Machine-learning estimates for known or invented materials (not calculations).

| formula | method | remark | Young's modulus [GPa] |
|---|---|---|---|
| a-Sn29Si8Se63 | ML-r2SCAN+rVV10 | a learned potential made the glass | 21.0 |
| amorphous 78.8SiO2-17.6P2O5-3.6Al2O3 (mol%) | ML-r2SCAN+rVV10 | a learned potential made the glass | 61 |
| amorphous Sb37Te52S11 | ML-r2SCAN+rVV10 | a learned potential made the glass | 20.3 |
| amorphous Ti55La45 oxynitride with 39% N | ML-r2SCAN+rVV10 | a learned potential made the glass | 104 |
| amorphous 47.4Ga2O3-25In2O3-27.6ZnO (mol%) | ML-r2SCAN+rVV10 | a learned potential made the glass | 109 |
| amorphous Fe74Y17C4Si5 | ML-r2SCAN | a learned potential made the glass; the modulus is about 15% above a fully relaxed glass's | 99 |
| a-Ge37As7Te56 | ML-r2SCAN+rVV10 | a learned potential made the glass | 24.6 |
| amorphous As51Ni49 oxide | ML-r2SCAN+rVV10 | a learned potential made the glass | 69 |